Sc7ZnO12 (R-3, No. 148), neutral vacant O site, O-rich limit
functional: ML-r2SCAN
E_form: 0.0 eV

Ge(SO4)2 (C2/c), neutral O vacancy, O-rich
functional: ML-r²SCAN+rVV10
E_form: 1.8 eV

Al2ZnSc3 (P4/mmm, No. 123), neutral vacant Al site, Al-rich limit
functional: ML-r2SCAN
E_form: 2.0 eV

BaYMn2O5 (P4/mmm), neutral Ba vacancy, Ba-rich
functional: ML-r²SCAN+U
E_form: 5.4 eV

VSiP (C2/m, No. 12), neutral vacant Si site, Si-rich limit
functional: ML-r2SCAN
E_form: 1.2 eV

Co2Sn3 (I-42m), neutral Sn vacancy, Sn-rich
functional: ML-r2SCAN
E_form: 1.3 eV

YAl3Sb4 (Cm), neutral Y vacancy, Y-rich
functional: ML-r2SCAN
E_form: 3.5 eV

KPdTe (P21/c), neutral Te vacancy, Te-rich
functional: ML-r2SCAN
E_form: 2.8 eV

Li6CdHf2Zr2N8 (R-3m), neutral N vacancy, N-rich
functional: ML-r2SCAN
E_form: 3.5 eV

TaLi2O3 (P1, No. 1), neutral vacant Ta site, Ta-rich limit
functional: ML-r²SCAN+U
E_form: 1.5 eV

ordered Sc0.5Al0.5N (P3m1, No. 156), neutral vacant N site, N-rich limit
functional: ML-r2SCAN
E_form: 4.6 eV

TlNp4K8Cs3O20 (Immm, No. 71), neutral vacant Np site, Np-rich limit
functional: ML-r2SCAN
E_form: 13.4 eV